Machine-learning estimates for possibly hypothetical materials:

Bi4GeSe3 in I4/mmm
functional: ML-r2SCAN
cV(298 K): 0.174 J g⁻¹ K⁻¹

CaTi2B6 in Immm, no. 71
functional: ML-r2SCAN
electronic density of states at the Fermi level N(EF): 0.248 per eV per atom

CaLa3Sc2Ir2O12 in P1, neutral O vacancy
functional: ML-r2SCAN
net magnetic moment of the vacancy supercell relative to the pristine supercell: -0.008 μ_B

C2H9ClRuN3O3S in P-1, no. 2
functional: ML-r²SCAN+rVV10 shifted to the HSE06 gap
η_max of an ideal 0.5 μm thick solar cell (direct transitions only): 3.1 %

La23.3Lu18.4Si3.1O27.6N27.6 glass
functional: ML-r²SCAN+rVV10
remark: a learned potential made the glass
average bond distance: 2.365 Å

Si4SbS3 in R32
functional: ML-r²SCAN+rVV10
interband imaginary permittivity ε″ at 0.75 eV: 1.80

InSiO3 in P-31m, no. 162, F-for-O substitution (F_O), under the most favorable growth conditions for the defect
functional: ML-r²SCAN with HSE06 band edges
remark: further charges may be stable
formation energy (charge -1, Fermi level at VBM): 5.24 eV

In4Bi3P in P-43m, no. 215
functional: ML-r²SCAN+rVV10
transverse contraction ratio: 0.306

C8H7NO4Se in P-1, no. 2
functional: ML-r²SCAN+rVV10 shifted to the HSE06 gap
direct optical absorption coefficient α at λ = 589 nm: 0.0 per μm

FeIn2ZnN in P4/mmm, no. 123
functional: ML-r2SCAN
optical reflectivity R at 633 nm: 60.8 %

MnPtTiSb in F-43m, no. 216
functional: ML-r2SCAN
density of states at the Fermi energy: 0.390 per eV per atom

YZr2TiC in P4/mmm, no. 123
functional: ML-r2SCAN
optical reflectivity R at 450 nm: 47.1 %